In place of calculations or measurements, all entries below give a machine-learned model's estimate of what the named method would yield. Some random noise has been added.

In the case of substitutional P at the plane of contact between CaSi and Si (110) (remark: an idealized interface), the segregation energy (energy change on moving the dopant from inside the semiconductor to its most stable interface site) from estimated r²SCAN is -1.01 eV.
Note that the estimated r²SCAN solute segregation energy (energy with the dopant at its preferred interface site less that with it in the semiconductor) for the Pd$_{2}$Ga/Si (110) heterointerface hosting the S_Si substitutional defect (remark: an idealized interface) is about -1.9 eV.
We report the estimated r²SCAN dopant segregation energy (positive if the dopant prefers the semiconductor interior to every interface site) for one Pt atom in an interstitial position at the interface that Si (100) forms with LaB$_{6}$ (remark: an idealized interface) as -2.3 eV.
In estimated r²SCAN, the interfacial dopant segregation energy associated with V$_{3}$B$_{2}$ (relaxed from COD 1510850) on SiGe (100) with the O interstitial at the interface (remark: an idealized interface) is -1.0 eV.
We consider Hf at an interstitial site sitting between the PtTe$_{2}$ film and the Si (110) surface (remark: an idealized interface), for which the estimated r²SCAN interfacial segregation energy is about -3.4 eV.
For a system consisting of one N atom in an interstitial position at the Ag/SiGe (100) interface (remark: an idealized interface), the estimated r²SCAN solute segregation energy (energy with the dopant at its preferred interface site less that with it in the semiconductor) is about -0.82 eV.
The minimum segregation energy (interface minus semiconductor interior, at the most favourable site) for an extra Cu atom between lattice sites in the interfacial region of ZrIr$_{2}$/Si (100) (remark: an idealized interface), according to estimated r²SCAN, is -1.07 eV.
Applied to an interstitial O atom at the interface between VRh (relaxed from COD 1523175) and Ge (111) (remark: an idealized interface), estimated r²SCAN gives the interfacial segregation energy (energy at the preferred interface site, taking the semiconductor interior as zero) as -1.1 eV.
The estimated r²SCAN functional places the minimum segregation energy (interface minus semiconductor interior, at the most favourable site) for interstitial Cl at the junction of TiCu$_{2}$Al and Si (110) (remark: an idealized interface) at about -2.2 eV.
This section concerns the Mg (hcp)/SiGe (100) heterointerface hosting interstitial Fe (remark: an idealized interface), whose segregation energy (final minus initial energy as the dopant leaves the semiconductor interior for the best interface site) in estimated r²SCAN is -2.0 eV.
